compound  symmetry  theory  electron effective mass [m_e]
HgGeF6  P-1  ML-r2SCAN+U  0.52
Nb2WMoO11  P21/m  ML-HSE06 with spin-orbit coupling where it matters, over all directions  0.65
BaCdV2O7  Pnma  ML-r2SCAN+U  7.0
C24H19VF5Se  P1  ML-r2SCAN+rVV10  14.1